Machine-learning estimates, not calculations

P4/mmm CuAu(001) on I4/mmm Ca4Sb2O(001) by ML-r2SCAN+rVV10 (remark: this method failed a lab check: work of separation) -> work of interfacial separation 1.67 J/m²
HfMo$_{2}$ (100) deposited on Ho (10$\bar{1}$0) by ML-r2SCAN+rVV10 -> work of interfacial separation 3.62 J/m²